Approximate values: calculated results with some random noise added.

In approximate r²SCAN (Ansatz, on a learned potential's structure, coarse mesh), the grain boundary segregation energy per defect associated with the O-doped Mo Σ3(111) GB (substitution at the open site, 2-fold cell) is -2.42 eV.
Result for Si on the Ga site paired with an As vacancy in zinc-blende gallium arsenide (remark: Si_Ga–v_As can rearrange into a lower defect; v_As can rearrange into a lower defect), approximate HSE06 level, E_bind (neutral defects, positive = bound): about 1.5 eV.
Result for migration of the Sn(Ni)–V(Ni) pair in orthorhombic nickel monosilicide (Pnma, orthorhombic), approximate r²SCAN level, maximum E_saddle among steps that move the dopant: about 2.02 eV.
Density functional theory with approximate HSE06 puts the E_bind (Fermi level at the conduction band minimum, positive = bound) for In on the Cd site paired with Na on the Cd site in zinc-blende cadmium telluride (F-43m, cubic) at 0.0 eV.
Property: ΔE_m for migration in the (0 0 1) plane; system: interstitial Ga diffusion in bulk 2H-molybdenum disulphide (P6_3/mmc, hexagonal, q=+1) (remark: r2SCAN's barrier changed by -0.12 eV from the smaller supercell to the larger, so it may not be converged in the cell's size); approximate r²SCAN value: 1.71 eV.
Modelling Se for Si in the film (site 6, with 2 Ti, 2 Ge and 1 Si as neighbours) at a contact of amorphous Ti0.50(Si,Ge)0.50 on Si0.5Ge0.5, wide sample 6 with approximate r²SCAN (VASP, relaxed), one finds that the bulk-to-site segregation energy is about -2.97 eV.
Approximate PBE0 predicts the E_bind (Cl(O)^• + N(O)′ ⇌ (Cl(O)–N(O))^×, positive = bound) for Cl on the O site paired with N on the O site in monoclinic gallium(III) oxide to be about 0.9 eV.
For an interfacial Ge impurity occupying the Al, Ga or In site in the In0.5Al0.5As-on-In0.5Ga0.5As(001) heterostructure (1.44·10¹⁴ at./cm²), the approximate r²SCAN segregation energy from bulk In0.5Al0.5As is about 0.0 eV.
Within approximate r²SCAN, the work of separation W_sep without relaxation for the CuIr/a-ZrO2 interface (remark: a learned potential made the glass) comes to 1.68 J m⁻².
What does approximate r²SCAN give for the work of separation W_sep without relaxation of Al3La on amorphous HfO2 (remark: a learned potential made the glass)? about 1.82 J m⁻².
Our approximate r²SCAN estimate of the energy for Ge-site substitution in the sixth atomic plane of Ge with respect to the main interfacial site for the Si0.5Ge0.5/Ge(001) heterojunction with an interfacial Ge or Si atom replaced by B (1.55·10¹⁴ at./cm²) (remark: the alloy is an ordered stand-in) is about -0.02 eV.
The predicted diffusion activation energy for migration of the Zr(Rh)–V(Rh) pair in fcc rhodium metal (Fm-3m, cubic), using approximate r²SCAN, is 3.5 eV.
